| Formula | Theory | Remark | Electron barrier [eV] |
|---|---|---|---|
| hexagonal NbN(10-10) on a KNdTe2(10-11) substrate | ML-r2SCAN+rVV10 with HSE06 band edges | this method failed a lab check; 4f levels left out | 1.32 |